Estimated by a model fitted to DFT

P21/m TaSe3(001) on P63/m Nb3Se4(10-10) by surrogate r2SCAN+rVV10 → W_sep 1.41 J/m2
film of monoclinic CuAl(001) on cubic BaS(100) by surrogate r2SCAN+rVV10 (remark: this method failed a lab check: work of separation) → W_sep 1.01 J/m2
film of W(110) [Pm-3n] on tetragonal Mo5Ge3(100) by surrogate r2SCAN+rVV10 → W_sep 3.92 J/m2
film of cubic Pt(110) on trigonal Ba5Nb4O15(0001) by surrogate r2SCAN+rVV10 (remark: this method failed a lab check: work of separation) → W_sep 0.95 J/m2